A fitted model's guesses for known or invented materials.

| formula | space group | case | method | remark | result |
|---|---|---|---|---|---|
| ordered CdTe0.25Se0.75 | Pmm2 | C_Te | an ML model of the study of a defect (r²SCAN+rVV10, against HSE06's band edges) | further charges may be stable | formation energy of the defect with the Fermi level at mid-gap, under growth conditions that favour it 4.5 eV |
| GdIrO3 | P21/c | Ir_i, growth conditions most conducive to defect formation | ML-r²SCAN with HSE06 band edges | further charges may be stable | defect formation enthalpy with the Fermi energy at midgap 6.1 eV |
| ScRhF6 | R-3 | O_F, growth conditions most conducive to defect formation | ML-r²SCAN with HSE06 band edges | further charges may be stable | defect formation enthalpy with the Fermi energy at midgap 1.5 eV |
| Ag2HgSiTe2Se2 | C2 | H_i | an ML model of the study of a defect (r²SCAN+rVV10, against HSE06's band edges) | further charges may be stable | formation energy of the defect with the Fermi level at mid-gap, under growth conditions that favour it 1.3 eV |